Approximate values: calculated results with some random noise added.

With exchange and correlation described by approximate HSE06 with spin–orbit coupling, the electron barrier from the first layer into the second for Cd₀.₁₂₅Mg₀.₈₇₅S₀.₉₃₇₅Se₀.₀₆₂₅/Al₀.₁₈₇₅Ga₀.₈₁₂₅As₀.₇₅P₀.₂₅ on a (110) GaAs substrate (remark: this method failed a lab check: barrier for electrons) is -0.3 eV.
Approximate r2SCAN+rVV10 with HSE06 band edges puts the conduction offset (film less substrate) for I41/amd SrCu2O2(101) on I-42d CuBSe2(101) at 0.41 eV.
The short answer is that the approximate r2SCAN activation energy of diffusion for vacancy-mediated Pt diffusion on the Ni sublattice in Ni is about 3.24 eV.
With exchange and correlation described by approximate HSE06, the metastable transition level above valence band (+2/+1) for a N substitutional on Se complexed with a N substitutional on Se in ZnSe (remark: the host may rearrange around N_Se–N_Se(+2)) is about 1.2 eV.
For a system consisting of Pᵢ diffusion in Ga₂O₃ (C2/m, β-phase, q=+3), the approximate r2SCAN migration barrier (along [0 1 0]) is about 1.79 eV.
With approximate HSE06, the segregation energy (from the interior of Si0.5Ge0.5) for Cl (interstitial) at the boundary between the Si₀.₅Ge₀.₅ layer and the underlying Si(110) (1.19 × 10¹⁴ atoms per square centimeter) (remark: the alloy is an ordered stand-in) is about 0.1 eV.
With approximate r2SCAN, the transition level above valence band (+1/0) for a B substitutional on Al complexed with an O substitutional on N in AlN is 4.2 eV.
Property: upper bound on the migration barrier (in all three dimensions); system: Ca migration by the interstitial mechanism in GeO2 (P42/mnm, rutile, charge +2); approximate r2SCAN value: 1.2 eV.
The valence offset (film less substrate) obtained with approximate r2SCAN+rVV10 with HSE06 band edges for a Bi₂Te₃(0001)/WS₂(0001) junction is -0.21 eV.
